Surrogate-model predictions

ML-predicted r2SCAN+rVV10 gives CuAl(11-2) on HfC(100) a work of separation of 2.2 J/m².